Surrogate-model predictions

Formula & Symmetry & System & Method & Remark & Result \\
\hline
monoclinic HfO2 & P21/c & F on O's site next to Li on Hf's site & surrogate HSE06 & shallow levels aren't counted & transition level above valence band (+2/+1) 0.28 eV \\
alpha-quartz SiO2 & P3221 & Nb on Si's site next to a vacancy of Si & estimated HSE06 & shallow levels aren't counted & transition level above valence band (+1/0) 1.94 eV \\